Surrogate-model predictions

Formula	Method	Remark	Interfacial work of separation [J/m²]
film of YZn(111) [Pm-3m] on Co(100) [Fm-3m]	ML-predicted r²SCAN+rVV10	-	3.37
Pm-3m SrTiO3(100) on Fm-3m SrF2(110)	ML-predicted r²SCAN+rVV10	-	1.32
Ni(001) on Ti2N(111) (anti-rutile structure)	ML-predicted r²SCAN+rVV10	this method has passed no lab check, and failed one on pairs that react	3.95
film of Hf2Te(100) [C2/m] on Li2Se(111) [Fm-3m]	ML-predicted r²SCAN+rVV10	this method failed a lab check: work of separation	0.59
film of Ta(110) [Im-3m] on Bi2O2Te(103) [I4/mmm]	ML-predicted r²SCAN+rVV10	this method failed a lab check: work of separation	3.1
film of W2B(211) [I4/mcm] on Sn(101) [I41/amd]	ML-predicted r²SCAN+rVV10	-	2.67
Cmc21 Bi2SiO5(100) on P63mc ZnO(10-10)	ML-predicted r²SCAN+rVV10	-	1.29
film of HfSi2(001) [Cmcm] on InPS4(100) [I-4]	ML-predicted r²SCAN+rVV10	this method failed a lab check: work of separation	1.05
film of CaTe(100) [Fm-3m] on CuPN2(101) [I-42d]	ML-predicted r²SCAN+rVV10	-	1.67
film of TaN(10-10) [P-6m2] on BeTe(100) [F-43m]	ML-predicted r²SCAN+rVV10	this method failed a lab check: work of separation	1.26
ZnWO4(010) (wolframite type) with a Pb(001) overlayer	ML-predicted r²SCAN+rVV10	this method failed a lab check: a work of adhesion's change between two substrates	0.43
Pnma Ca2Ge(011) on I41/amd TiO2(101)	ML-predicted r²SCAN+rVV10	-	1.67
Cmcm BaPd(010) on R-3m Sb(0001)	ML-predicted r²SCAN+rVV10	-	0.86
film of Mo3Al2C(110) [P4132] on Ca(110) [Fm-3m]	ML-predicted r²SCAN+rVV10	-	2.48
Si2N2O(110) (sinoite type) with a Be(0001) overlayer	ML-predicted r²SCAN+rVV10	this method failed its lab check	1.62
Cmce KO(010) on I4/mmm Ca4P2O(001)	ML-predicted r²SCAN+rVV10	-	1.07
film of Yb(110) [Fm-3m] on Ni3P(110) [I-4]	ML-predicted r²SCAN+rVV10	-	2.43
film of ZrMo2(100) [Fd-3m] on BiVO4(010) [C2/c]	ML-predicted r²SCAN+rVV10	this method failed a lab check: work of separation	2.86
film of HgIn(10-14) [R-3m] on Nb3Ge(100) [Pm-3n]	ML-predicted r²SCAN+rVV10	-	2.51
film of AlInN2(010) [Pmc21] [wurtzite (10-10)] on CsN3(101) [I4/mcm]	ML-predicted r²SCAN+rVV10	-	0.67
film of ZrSiS(001) [P4/nmm] on Cr(100) [Im-3m]	ML-predicted r²SCAN+rVV10	-	1.46
TiSi(001) (FeB type) with a CoAl(110) overlayer	ML-predicted r²SCAN+rVV10	this method has passed no lab check, and failed one on pairs that react	3.09
P41212 SiO2(001) on Immm K2PtS2(001)	ML-predicted r²SCAN+rVV10	-	0.48
film of MoB(001) [I41/amd] on Ag(100) [Fm-3m]	ML-predicted r²SCAN+rVV10	-	2.49